None of the values below was calculated or measured; each is a machine-learned estimate of what the named method would yield. Some random noise has been added.

ML-estimated r2SCAN | one Ag atom in an interstitial position at the interface that Si(001) forms with LaGe (remark: an idealized interface) | segregation energy (final minus initial energy as the dopant leaves the semiconductor interior for the best interface site) | -1.6 eV
Based on ML-estimated r2SCAN, the dopant segregation energy (best interface site relative to the semiconductor interior, negative if the interface is preferred) for the Ag_i defect placed at the NiSi2 (fluorite type)-on-Si(110) interface (remark: an idealized interface) is estimated at -1.34 eV.
We report the ML-estimated r2SCAN minimum segregation energy (interface minus semiconductor interior, at the most favourable site) for a single vanadium interstitial at the plane of contact between Ni3Sn4 and Si(001) (remark: an idealized interface) as about -2.34 eV.
Within ML-estimated r2SCAN, the segregation energy (energy change on moving the dopant from inside the semiconductor to its most stable interface site) for interstitial Li placed at the Ni3Ge (Cu3Au type)-on-Si(110) interface (remark: an idealized interface) comes to -0.92 eV.
We report the ML-estimated r2SCAN dopant segregation energy for the In_Si substitutional defect at the interface between Pd5B2 (relaxed from COD 1525620) and Si(111) (remark: an idealized interface) as -1.7 eV.
Applied to a substitutional N atom where Zr2Rh meets Ge(111) (remark: an idealized interface), ML-estimated r2SCAN gives the segregation energy (negative when the best interface site is more stable than a site inside the semiconductor) as -2.9 eV.
Note that the ML-estimated r2SCAN bulk-to-interface transfer energy (dopant energy at the best interface site minus that in the semiconductor) for one Bi atom in place of a host Si atom at the junction of Pd and SiGe(001) (remark: an idealized interface) is -1.4 eV.
The ML-estimated r2SCAN prediction for the interface segregation energy of Ta2Co on Si(001) with N substituting for Si at the interface (remark: an idealized interface) is about -2.3 eV.
